formula; functional; work of adhesion W_adh for rigid separation [J/m2]
monolayer BiOI on NiTe2; ML-r2SCAN+rVV10; 0.24
PdTe2/1L-BiOBr junction; ML-r2SCAN+rVV10; 0.22
monolayer MoSSe (S side down) on Ir(111); ML-r2SCAN+rVV10; 1.41
RhTe2/1L-α-In2Se3 (octahedral In down) junction; ML-r2SCAN+rVV10; 0.33
NiSi2(111)/1L-BiOBr junction; ML-r2SCAN+rVV10; 0.27
ZrSiS/1L-MoSSe (S side down) junction; ML-r2SCAN+rVV10; 0.31
Co(10-10)/1L-SnS2 junction; ML-r2SCAN+rVV10; 5.77
monolayer WSSe (S side down) on Cu(111); ML-r2SCAN+rVV10; 0.84
Pb(111)/1L-Bi2Se3 junction; ML-r2SCAN+rVV10; 0.45
Ni(100)/1L-α-In2Se3 (octahedral In down) junction; ML-r2SCAN+rVV10; 4.27
Ti3C2Cl2/1L-SnS2 junction; ML-r2SCAN+rVV10; 0.23
monolayer WS2 on TiS2; ML-r2SCAN+rVV10; 0.28
Td-WTe2/1L-BiOBr junction; ML-r2SCAN+rVV10; 0.21
monolayer Bi2Se3 on TaN(100); ML-r2SCAN+rVV10; 2.72
NiAl(110)/1L-arsenene junction; ML-r2SCAN+rVV10; 1.11
monolayer WSSe (S side down) on Co(0001); ML-r2SCAN+rVV10; 1.12
monolayer BiOCl on 1T-TaS2; ML-r2SCAN+rVV10; 0.23
NbC(100)/1L-SnO junction; ML-r2SCAN+rVV10; 0.66
HfN(100)/1L-GaTe junction; ML-r2SCAN+rVV10; 1.22
monolayer WSSe (Se side down) on NbSe2; ML-r2SCAN+rVV10; 0.32
AuIn2(111)/1L-SnS junction; ML-r2SCAN+rVV10; 0.59
monolayer WSi2N4 on IrO2(110); ML-r2SCAN+rVV10; 0.55
Bi(01-12)/1L-HfSe2 junction; ML-r2SCAN+rVV10; 0.34
monolayer GaTe on Ni(111); ML-r2SCAN+rVV10; 1.14
TaN(110)/1L-antimonene junction; ML-r2SCAN+rVV10; 2.48
Ni(100)/1L-PbI2 junction; ML-r2SCAN+rVV10; 1.82
monolayer WSi2N4 on Ni(111); ML-r2SCAN+rVV10; 0.51
monolayer TiS3 on As(0001); ML-r2SCAN+rVV10; 0.32
Ag(111)/1L-GeSe junction; ML-r2SCAN+rVV10; 0.88
VSe2/1L-phosphorene junction; ML-r2SCAN+rVV10; 0.32
Zn(10-10)/1L-PbI2 junction; ML-r2SCAN+rVV10; 0.25
Y(0001)/1L-α-In2Se3 (octahedral In down) junction; ML-r2SCAN+rVV10; 6.05